Machine-learning estimates, not calculations

{"formula": "R32 Ni3Se2(01-12) on Fm-3m ScB12(110)", "xc": "ML-predicted r2SCAN+rVV10", "work of separation per unit area [J/m2]": 1.59}
{"formula": "R-3c LaCuO3(11-20) on Pm-3m HfIr3(110)", "xc": "ML-predicted r2SCAN+rVV10", "work of separation per unit area [J/m2]": 4.11}
{"formula": "film of CuAu(101) on PtSi(011)", "xc": "ML-predicted r2SCAN+rVV10", "remark": "this method has passed no lab check, and failed one on pairs that react", "interface separation energy [J/m2]": 2.35}
{"formula": "Pnma PdGe(101) on P-421m BaS3(100)", "xc": "ML-predicted r2SCAN+rVV10", "remark": "this method failed a lab check: work of separation", "work of separation per unit area [J/m2]": 1.07}
{"formula": "cubic LaZn(111)/cubic MgAu(110) stack", "xc": "ML-predicted r2SCAN+rVV10", "work of separation per unit area [J/m2]": 1.93}
{"formula": "film of Rh(001) on SrF2(110)", "xc": "ML-predicted r2SCAN+rVV10", "remark": "this method failed a lab check: a work of adhesion's change between two substrates", "interface separation energy [J/m2]": 0.61}
{"formula": "Pm-3m PrHg(111) on I4/mmm MoSi2(110)", "xc": "ML-predicted r2SCAN+rVV10", "work of separation per unit area [J/m2]": 2.39}
{"formula": "rhombohedral Ge4As2Te7(0001)/trigonal ZrS2(0001) stack", "xc": "ML-predicted r2SCAN+rVV10", "work of separation per unit area [J/m2]": 0.28}
{"formula": "Zr(0001) on NiSi(210) (MnP structure)", "xc": "ML-predicted r2SCAN+rVV10", "remark": "this method has passed no lab check, and failed one on pairs that react", "interface separation energy [J/m2]": 3.83}
{"formula": "orthorhombic Ti6Ge5(010)/cubic LaMg(100) stack", "xc": "ML-predicted r2SCAN+rVV10", "work of separation per unit area [J/m2]": 2.42}
{"formula": "β-W(110)/orthorhombic BaI2(101) stack", "xc": "ML-predicted r2SCAN+rVV10", "remark": "this method failed a lab check: work of separation", "work of separation per unit area [J/m2]": 1.07}
{"formula": "bcc Nb(110)/orthorhombic MoP2(021) stack", "xc": "ML-predicted r2SCAN+rVV10", "work of separation per unit area [J/m2]": 3.97}
{"formula": "P213 RhSi(111) on Pmmn CuTe(001)", "xc": "ML-predicted r2SCAN+rVV10", "work of separation per unit area [J/m2]": 1.3}
{"formula": "B2 YAg(111)/cubic GaSb(111)A stack", "xc": "ML-predicted r2SCAN+rVV10", "remark": "this method failed a lab check: work of separation", "work of separation per unit area [J/m2]": 2.2}
{"formula": "Al(001) on C-ended WC(0001) (tungsten carbide structure)", "xc": "ML-predicted r2SCAN+rVV10", "remark": "this method has passed no lab check, and failed one on pairs that react", "interface separation energy [J/m2]": 5.71}
{"formula": "cubic TiRu(100)/orthorhombic Cs2P3(001) stack", "xc": "ML-predicted r2SCAN+rVV10", "remark": "this method failed a lab check: work of separation", "work of separation per unit area [J/m2]": 0.64}
{"formula": "Pm-3m ScPt(110) on Fm-3m LiI(111)", "xc": "ML-predicted r2SCAN+rVV10", "remark": "this method failed a lab check: work of separation", "work of separation per unit area [J/m2]": 0.64}
{"formula": "Cmcm YGe(001) on P42/mnm IrO2(101)", "xc": "ML-predicted r2SCAN+rVV10", "work of separation per unit area [J/m2]": 3.17}
{"formula": "film of Cu3Au(111) on SnO2-ended BaSnO3(001)", "xc": "ML-predicted r2SCAN+rVV10", "remark": "this method failed a lab check: a work of adhesion's change between two substrates", "interface separation energy [J/m2]": 1.44}
{"formula": "cubic TmMg(110)/SiO2(110) [I-42d] stack", "xc": "ML-predicted r2SCAN+rVV10", "remark": "this method failed a lab check: work of separation", "work of separation per unit area [J/m2]": 2.81}
{"formula": "hexagonal Pd2Si(11-21)/L12 VRh3(111) stack", "xc": "ML-predicted r2SCAN+rVV10", "work of separation per unit area [J/m2]": 4.05}
{"formula": "Pbam Ru5Si3(010) on P63/mmc Ru(10-10)", "xc": "ML-predicted r2SCAN+rVV10", "work of separation per unit area [J/m2]": 4.8}
{"formula": "film of Sb(0001) on WC-ended W2C(110)", "xc": "ML-predicted r2SCAN+rVV10", "remark": "this method has passed no lab check, and failed one on pairs that react", "interface separation energy [J/m2]": 2.09}
{"formula": "P63/mmc Zr(0001) on P41212 SiO2(100)", "xc": "ML-predicted r2SCAN+rVV10", "remark": "this method failed a lab check: work of separation", "work of separation per unit area [J/m2]": 2.98}